Output of a DFT surrogate for possibly hypothetical materials.

Compound; Symmetry; Method; Result
(100) AsRhSe surface; #198; ML-r²SCAN+D4; ionization potential 5.15 eV
Co5FeTc6; #71; ML-r²SCAN; plasma frequency 4.03 eV